Surrogate-model predictions

Within ML-predicted r2SCAN+rVV10, a Rh(111)/Ca-ended CaSnO3(010) stack (remark: this method failed a lab check: a work of adhesion's change between two substrates) is found to have a separation work of 1.3 J m-2.
tetragonal SrGa4(112) covered by cubic Ir(100) was studied in ML-predicted r2SCAN+rVV10, where its ideal work of separation (W_sep) equals 4.1 J m-2.
Within ML-predicted r2SCAN+rVV10, perovskite Ti3AlC(110) covered by fcc Pd(110) is found to have an ideal work of separation (W_sep) of 5.3 J m-2.
Cmcm CaTi2O4(010) on Fm-3m VN(100) was studied in ML-predicted r2SCAN+rVV10, where its ideal work of separation (W_sep) equals 2.2 J m-2.
Within ML-predicted r2SCAN+rVV10, monoclinic TiO(201) covered by cubic CoAl(110) is found to have an ideal work of separation (W_sep) of 2.7 J m-2.
Within ML-predicted r2SCAN+rVV10, Pm-3n V3Sn(100) on R-3m KLaO2(10-14) (remark: this method failed a lab check: work of separation) is found to have an ideal work of separation (W_sep) of 1.4 J m-2.
Within ML-predicted r2SCAN+rVV10, a Ta(110)/V-ended V2AlC(0001) stack (remark: this method has passed no lab check, and failed one on pairs that react) is found to have a separation work of 5.2 J m-2.
Within ML-predicted r2SCAN+rVV10, hexagonal Cr2AlC(0001) covered by tetragonal MoSi2(101) is found to have an ideal work of separation (W_sep) of 4.6 J m-2.
tetragonal RbAlF4(001) covered by δ-NbN(100) was studied in ML-predicted r2SCAN+rVV10 (remark: this method failed a lab check: work of separation), where its ideal work of separation (W_sep) equals 0.2 J m-2.
cubic CsH(100) covered by tetragonal NbTe4(110) was studied in ML-predicted r2SCAN+rVV10 (remark: this method failed a lab check: work of separation), where its ideal work of separation (W_sep) equals 0.2 J m-2.
bcc W(110) covered by tetragonal TaP(001) was studied in ML-predicted r2SCAN+rVV10, where its ideal work of separation (W_sep) equals 5.8 J m-2.
Within ML-predicted r2SCAN+rVV10, TaN(10-11) (P-6m2) covered by cubic YH2(110) is found to have an ideal work of separation (W_sep) of 3 J m-2.
hexagonal TaSi2(0001) covered by rock-salt PaAs(100) was studied in ML-predicted r2SCAN+rVV10, where its ideal work of separation (W_sep) equals 3 J m-2.
orthorhombic Ru5Si3(110) covered by orthorhombic YGe3(010) was studied in ML-predicted r2SCAN+rVV10, where its ideal work of separation (W_sep) equals 4.1 J m-2.
rhombohedral B13C2(01-12) covered by B2 VTc(110) was studied in ML-predicted r2SCAN+rVV10, where its ideal work of separation (W_sep) equals 4.6 J m-2.
a Rh(001)/NbO(110) stack was studied in ML-predicted r2SCAN+rVV10 (remark: this method has passed no lab check, and failed one on pairs that react), where its separation work equals 4.1 J m-2.
orthorhombic BaZnF4(110) covered by hexagonal WC(10-11) was studied in ML-predicted r2SCAN+rVV10 (remark: this method failed a lab check: work of separation), where its ideal work of separation (W_sep) equals 1.8 J m-2.
a Ca(111)/NbO(110) stack was studied in ML-predicted r2SCAN+rVV10 (remark: this method has passed no lab check, and failed one on pairs that react), where its separation work equals 2.4 J m-2.
Within ML-predicted r2SCAN+rVV10, cubic KTaO3(100) covered by tetragonal Ta2B(001) (remark: this method failed a lab check: work of separation) is found to have an ideal work of separation (W_sep) of 1 J m-2.
I4/mmm VNi3(112) on Pnnm CaBr2(010) was studied in ML-predicted r2SCAN+rVV10 (remark: this method failed a lab check: work of separation), where its ideal work of separation (W_sep) equals 0.8 J m-2.
orthorhombic Ti3B4(001) covered by fcc Pb(110) was studied in ML-predicted r2SCAN+rVV10, where its ideal work of separation (W_sep) equals 2.1 J m-2.
tetragonal CaHCl(001) covered by tetragonal KGa3(112) was studied in ML-predicted r2SCAN+rVV10, where its ideal work of separation (W_sep) equals 0.3 J m-2.
Within ML-predicted r2SCAN+rVV10, cubic Ca3SnO(100) covered by CrB-type NiB(010) (remark: this method failed a lab check: work of separation) is found to have an ideal work of separation (W_sep) of 1.2 J m-2.
Within ML-predicted r2SCAN+rVV10, Fm-3m Pt(100) on C2/m As2Te3(100) (remark: this method failed a lab check: work of separation) is found to have an ideal work of separation (W_sep) of 2.8 J m-2.
Within ML-predicted r2SCAN+rVV10, tetragonal YSi2(101) covered by TiSi2(111) (Fddd) is found to have an ideal work of separation (W_sep) of 2.1 J m-2.
cubic Ge(100) covered by hexagonal NbAu2(11-20) was studied in ML-predicted r2SCAN+rVV10 (remark: this method failed a lab check: work of separation), where its ideal work of separation (W_sep) equals 2.3 J m-2.
Within ML-predicted r2SCAN+rVV10, X1-La2SiO5(100) covered by tetragonal Ti2N(110) (remark: this method failed a lab check: work of separation) is found to have an ideal work of separation (W_sep) of 1.4 J m-2.
cubic Y2Ti2O7(110) covered by orthorhombic BaMgF4(010) was studied in ML-predicted r2SCAN+rVV10, where its ideal work of separation (W_sep) equals 0.7 J m-2.
Within ML-predicted r2SCAN+rVV10, hexagonal Be(0001) covered by D03 LaMg3(100) is found to have an ideal work of separation (W_sep) of 2.1 J m-2.
Within ML-predicted r2SCAN+rVV10, rhombohedral NaErS2(10-14) covered by cubic Pd3Sn(110) (remark: this method failed a lab check: work of separation) is found to have an ideal work of separation (W_sep) of 1.4 J m-2.
tetragonal MnAl(001) covered by rhombohedral LaCuO3(11-20) was studied in ML-predicted r2SCAN+rVV10, where its ideal work of separation (W_sep) equals 4.3 J m-2.
Within ML-predicted r2SCAN+rVV10, rhombohedral NaInSe2(10-14) covered by cubic GaSb(110) is found to have an ideal work of separation (W_sep) of 0.4 J m-2.